{"compound": "BaBeO2", "space_group": "I-42d", "method": "ML-r²SCAN and HSE06", "maximum longitudinal piezoelectric strain coefficient [pC/N]": 7}
{"compound": "Ba2AlVO6", "space_group": "C2/m", "method": "ML-r2SCAN meta-GGA", "estimated volumetric deformation potential of the energy gap [eV]": -0.4}
{"compound": "Ca5La10Ta7Mo14", "space_group": "Pmn21", "method": "ML-r2SCAN meta-GGA", "volume [Å^3/atom]": 25}
{"compound": "AgMg2GaTe2S2", "space_group": "P4/mmm", "method": "ML-HSE06 hybrid DFT", "estimated Eg^dir (with SOC) [eV]": 1.2}